Predictions of a model fitted to DFT for possibly hypothetical materials

With ML-r2SCAN with spin–orbit coupling, we obtain for scandium niobate in P2/c a hole-band spin splitting of 0.00 meV.

Calculations on EuGaAl in P63/mmc with ML-r2SCAN+U yield a paramagnetic Curie–Weiss temperature of 31 K.

With ML-r2SCAN+U shifted to the HSE06 gap, we obtain for Y3PO6 in Cmc21 an Abbe number of 27.3.

Calculations on SnCrAsO6 in P-31c with ML-r2SCAN+U yield an energy gain of the FM state over the most stable alternative spin configuration of -5 meV per magnetic atom.

Calculations on Ni16SmBa7Sb9As7 in P4/nmm with ML-r2SCAN yield a ħω_p (intraband, unscreened) of 3.21 eV.

With ML-r2SCAN, we obtain for Bi2CdO6 in Pnnm a D(EF) of 0.0301 per eV per atom.

Calculations on Al2ZnLaY4 in R-3m with ML-r2SCAN yield a visible light transmittance of a 10 nm film of 22.1 %.

Calculations on Ag2AuF in R3m with ML-r2SCAN yield a max. plasma freq. of 6.67 eV.

With ML-r2SCAN, we obtain for Co12Dy2K21P10 in P-4m2 a ν of 0.284.

Calculations on Ga2Ni6Tb3 in Im-3m with ML-r2SCAN yield a longitudinal wave velocity of 4.50 km s⁻¹.

Calculations on InAuTh in F-43m with ML-r2SCAN yield a magnitude of the hydrostatic piezoelectric coefficient dh of 0.03 pC/N.

Calculations on ZnIr3Sn2 in R-3m with ML-r2SCAN yield a perceptual lightness L* of 79.1.